# A fitted model's guesses (not simulated directly)

ML-DFT (r2SCAN) run on PtTe2 on SiGe(001) finished: interface energy = 0.5 J/m²